Machine-learning estimates, not calculations

## 3C-SiC in F-43m, nearest-neighbour pair of a vacant Si site and a single Zn atom replacing Si
estimated HSE06 results
remark: shallow levels aren't counted
(-1/-2) level measured from the valence band maximum: 1.41 eV

## monoclinic HfO2, Be occupying one Hf site directly beside the Nb_Hf substitutional defect
ML-estimated HSE06 results
remark: shallow levels aren't counted
ε(-2/-3) measured down from the conduction band edge: 0.73 eV